Surrogate-model predictions

P63/mmc Ti(0001) on Pnma Fe3C(010)
functional: estimated r2SCAN+rVV10
ideal work of separation (W_sep): 4.7 J/m2

P42/n Nb3Si(100) on P63/mmc Ru(10-11)
functional: estimated r2SCAN+rVV10
ideal work of separation (W_sep): 5.11 J/m2

P6/mmm YSi2(10-10)/I4/mmm K2MgH4(001) stack
functional: estimated r2SCAN+rVV10
remark: this method failed a lab check: work of separation
ideal work of separation (W_sep): 0.38 J/m2

CuPd(110)/ZrSi(210) stack
functional: estimated r2SCAN+rVV10
remark: this method has passed no lab check, and failed one on pairs that react
separation work: 3.44 J/m2

Fd-3m LaRu2(100)/P4/nmm LaCuOS(001) stack
functional: estimated r2SCAN+rVV10
remark: this method failed a lab check: work of separation
ideal work of separation (W_sep): 3.05 J/m2

P63/mmc SrAgP(0001) on I4/mmm Bi2O2Se(101)
functional: estimated r2SCAN+rVV10
ideal work of separation (W_sep): 1 J/m2

P6/mmm ThIr5(10-10)/C2/m Y2Si2O7(010) stack
functional: estimated r2SCAN+rVV10
remark: this method failed a lab check: work of separation
ideal work of separation (W_sep): 1.73 J/m2

R-3 CaPtF6(01-12)/R-3m LiCoO2(0001) stack
functional: estimated r2SCAN+rVV10
ideal work of separation (W_sep): 1.23 J/m2

P4/nmm TmOI(001)/Pbcn Rh2O3(100) stack
functional: estimated r2SCAN+rVV10
ideal work of separation (W_sep): 0.85 J/m2

Fm-3m Au(110)/I4/mcm Co2B(101) stack
functional: estimated r2SCAN+rVV10
ideal work of separation (W_sep): 2.97 J/m2

P4_2/mnm MoO2(001)/Pm-3m BaZrO3(100) stack
functional: estimated r2SCAN+rVV10
remark: this method failed a lab check: work of separation
ideal work of separation (W_sep): 1.69 J/m2

Cmcm CaSO4(001) on Immm Rb2PtS2(011)
functional: estimated r2SCAN+rVV10
ideal work of separation (W_sep): 0.37 J/m2

F-43m ZnS(110) on Ima2 Ca2Ga2O5(010)
functional: estimated r2SCAN+rVV10
ideal work of separation (W_sep): 1.3 J/m2

P4_2/mnm CrO2(101)/P6_3/mmc Ta3AlC2(0001) stack
functional: estimated r2SCAN+rVV10
ideal work of separation (W_sep): 4.11 J/m2

Im-3m Fe(110)/I4/mmm Sr4P2O(001) stack
functional: estimated r2SCAN+rVV10
remark: this method failed a lab check: work of separation
ideal work of separation (W_sep): 1.35 J/m2

P6_3/mmc Tc(10-10)/Fd-3m LaNi2(100) stack
functional: estimated r2SCAN+rVV10
ideal work of separation (W_sep): 3.49 J/m2